H2ZrMo3O12 has an ML-estimated mean atomic volume of approximately 12.7 Å³.
NaErP2H2O6 has an ML-estimated mean atomic volume of approximately 12.9 Å³.
Bi0.04Ru0.96GaO4 has an ML-estimated mean atomic volume of approximately 10.6 Å³.
Li5Bi has an ML-estimated mean atomic volume of approximately 18.7 Å³.